Machine-learning estimates for possibly hypothetical materials (not calculations):

According to ML-r²SCAN with HSE06 band edges, Hᵢ in O₂SrZn (space group Pnma, no. 62) (in the growth that favours it most) (remark: further charges may be stable) has a formation energy with Fermi level in mid gap of 0.61 eV. According to ML-r²SCAN, ScAg on AlGaN2(000-1) has an interface energy of -0.57 J/m². According to ML-r²SCAN+rVV10 with HSE06 band edges, P4mm PbTiO3(210) on Pa-3 SrN2O6(100) has a valence offset (film less substrate) of 2.87 eV. At the ML-r²SCAN+U and HSE06 level, CsF₅Mn (space group C2/c, no. 15) shows an electronic permittivity of 2.31. According to ML-r²SCAN+rVV10, P4/nmm SnO(001) on Pca21 ZrO2(110) (remark: this method failed a lab check) has a work of separation of 0.54 J/m². According to ML-r²SCANh, neutral v(O) in Bi₄Mo₂O₁₅Te (space group C2/c, no. 15) (O-rich) has a formation energy of 1.76 eV. At the ML-HSE06 + spin-orbit coupling level, the In₀.₇₅Al₀.₂₅As/In₀.₁₈₇₅Al₀.₀₆₂₅Ga₀.₇₅Sb interface, (110) orientation, at the in-plane lattice constant of MgSe (remark: this method failed a lab check) shows an electron barrier from the first layer into the second of 0.50 eV. At the ML-HSE06 + spin-orbit coupling level, the In₀.₂₅Ga₀.₇₅As₀.₃₁₂₅Sb₀.₆₈₇₅/In₀.₆₈₇₅Al₀.₀₆₂₅Ga₀.₂₅As₀.₆₈₇₅Sb₀.₃₁₂₅ interface, (001) orientation, at the in-plane lattice constant of GaSb (remark: this method failed a lab check) shows a hole barrier from the first layer into the second of 0.23 eV. At the ML-r²SCAN level, Sc3AuC (space group Imma) shows a shear modulus of 57 GPa. At the ML-r²SCAN+rVV10 level, GeSiTe₂Zr₂ (space group P4̄m2, no. 115) shows an estimated band gap of 0.00 eV. At the ML-r²SCAN level, Zr8Sn4PN3 (space group P-3m1) shows a phonon-limited resistivity at 300 K of 23.8 μΩ cm. At the ML-r²SCAN level, a (100)-oriented surface of I₆Sr₂Zn (space group P1̄, no. 2) shows an ionization energy of 6.73 eV. According to ML-r²SCAN, quasi-harmonic to first order, Gd3Te4 (space group I-43d) has a mean linear thermal expansion at 300 K by r2SCAN of 19.0 10⁻⁶/K. At the ML-r²SCAN level, Ba3MgO4 (space group P4/mmm) shows a formation energy of -2.68 eV per atom. At the ML-r²SCAN level, Ga₂O₇Pt₂ (space group Fd3̄m, no. 227) shows a shear modulus of 109 GPa. According to ML-r²SCAN, HfSiTa (space group P6̄2m, no. 189) has a bulk modulus of 182 GPa. At the ML-r²SCAN level, phosphorus in rhodium at 750 K shows a free energy of segregation to grain boundaries of -1.46 eV. According to ML-r²SCAN, Cr₆GeTi (space group P4/mmm, no. 123) has a formation energy of 0.00 eV per atom. At the ML-r²SCAN+rVV10 with HSE06 band edges level, a film of ScSi(111) on CuScO₂(112̄0), lattice match 2 (remark: this method failed a lab check) shows an electron barrier of 1.46 eV. According to ML-r²SCAN+rVV10, KCaPd6B2 (space group P6/mmm) has a shear modulus of 41.3 GPa. According to ML-r²SCAN on a learned potential's paths, migration of the Ba vacancy in Al₉BaCo₂ (space group P6/mmm, no. 191) (path: the easiest) has a migration barrier of 2.06 eV. At the ML-r²SCAN with HSE06's shift level, amorphous Se68Zn27Ti5 oxide (remark: a learned potential made the glass; this method failed a lab check) shows an estimated Tauc gap of 4.32 eV. At the ML-HSE06 level, CsMgP₃Sr₃ (space group Pmm2, no. 25) shows an estimated band gap of 1.60 eV. According to ML-r²SCAN+rVV10 with HSE06 band edges, Co(0001) on Ta₃N₅(110) has an electron barrier of 0.41 eV.